Estimated by a model fitted to DFT

monoclinic Ga2O3, complex of a Mg_Ga substitution and Mn in place of one Ga atom | ML-HSE06 | energy gain upon Mg_Ga(-1) + Mn_Ga(+1) → Mg_Ga–Mn_Ga(0) 0.52 eV
wurtzite GaN (P63mc), Te substituting for N with the Cl_i defect as its nearest neighbour | ML-estimated HSE06 | energy lowering upon pairing, Te_N(+1) + Cl_i(+1) → Te_N–Cl_i(+2) -0.33 eV
θ-Al2O3, complex of B at a site normally held by Al and an interstitial Li atom at nearest-neighbour separation | ML-estimated HSE06 | binding energy evaluated at the conduction band's bottom 1 eV
rutile SnO2 (P42/mnm), Ti in place of one Sn atom beside K in place of one Sn atom | ML-estimated HSE06 | binding energy (positive if they attract) (K_Sn(-3) + Ti_Sn(0) → K_Sn–Ti_Sn(-3)) 0.48 eV
monoclinic HfO2 (P21/c), zirconium atom occupying a hafnium site beside arsenic substituting for hafnium | ML-predicted HSE06 | neutral complex dissociation energy 0.03 eV
bixbyite In2O3 (Ia-3), S_O-Sn_In pair | estimated HSE06 | binding energy (positive if they attract) (between neutral defects) -0.02 eV
4H-SiC, Al at a site normally held by C directly beside Al occupying one Si site | ML-HSE06 | energy lowering upon pairing, Al_C(-1) + Al_Si(-1) → Al_C–Al_Si(-2) -0.89 eV
antiferrodistortive SrTiO3, N on O's site next to a vacancy of Sr | ML-estimated HSE06 | association energy for N_O(+5) + v_Sr(-2) → N_O–v_Sr(+3) 1.6 eV